Output of a DFT surrogate for materials that may not exist

Q: What does ML-r2SCAN+rVV10 give for trigonal Mg4Ta2O9(0001)/cubic HfN(100) (remark: this method failed a lab check)?
A: The W_sep is 1.58 J/m2.

Task: estimate the ML-r2SCAN+rVV10 result for Pna21 MgGeN2(100) on Fd-3m Ge(111), fit 3 (remark: this method failed a lab check).
Answer: W_sep 1.97 J/m2

Q: What does ML-r2SCAN+rVV10 give for cubic YB12(110)/tetragonal CdSnP2(100) (remark: this method failed a lab check)?
A: The W_sep is 1.90 J/m2.

Task: estimate the ML-r2SCAN+rVV10 result for antifluorite Mg2Si(110)/cubic GaAs(110), lattice match 2 (remark: this method failed a lab check).
Answer: W_sep 1.31 J/m2

Task: estimate the ML-r2SCAN+rVV10 result for bcc W(110)/TaN(10-10) [P-62m] (remark: this method failed a lab check).
Answer: W_sep 4.78 J/m2

Q: What does ML-r2SCAN+rVV10 give for orthorhombic MgB4(100)/rhombohedral Sb2Te3(0001) (remark: this method failed a lab check)?
A: The W_sep is 0.49 J/m2.

Q: What does ML-r2SCAN+rVV10 give for hexagonal CdS(11-20)/orthorhombic Sc2S3(001) (remark: this method failed a lab check)?
A: The W_sep is 0.73 J/m2.

Task: estimate the ML-r2SCAN+rVV10 result for perovskite NdScO3(001)/fcc Cu(110) (remark: this method failed a lab check).
Answer: W_sep 1.62 J/m2

Task: estimate the ML-r2SCAN+rVV10 result for B2 VTc(110)/monoclinic YTaO4(11-1) (remark: this method failed a lab check).
Answer: W_sep 1.85 J/m2

Task: estimate the ML-r2SCAN+rVV10 result for cubic VN(100)/C15 ZrW2(111) (remark: this method failed a lab check).
Answer: W_sep 3.87 J/m2

Q: What does ML-r2SCAN+rVV10 give for orthorhombic BaGeO3(001)/cubic GaAs(100), lattice match 2 (remark: this method failed a lab check)?
A: The W_sep is 0.79 J/m2.

Q: What does ML-r2SCAN+rVV10 give for cubic ScPd3(100)/cubic AlP(100), lattice match 2 (remark: this method failed a lab check)?
A: The W_sep is 3.16 J/m2.

Q: What does ML-r2SCAN+rVV10 give for P-6m2 InSe(0001) on Cmce P(010) (remark: this method failed a lab check)?
A: The W_sep is 0.27 J/m2.

Task: estimate the ML-r2SCAN+rVV10 result for cubic BaO(100)/α-B6O(10-11) (remark: this method failed a lab check).
Answer: W_sep 1.17 J/m2

Q: What does ML-r2SCAN+rVV10 give for C15 LuIr2(111)/orthorhombic PbZrO3(100) (remark: this method failed a lab check)?
A: The W_sep is 2.12 J/m2.

Q: What does ML-r2SCAN+rVV10 give for orthorhombic ZrGeTe4(010)/cubic SrF2(111) (remark: this method failed a lab check)?
A: The W_sep is 0.22 J/m2.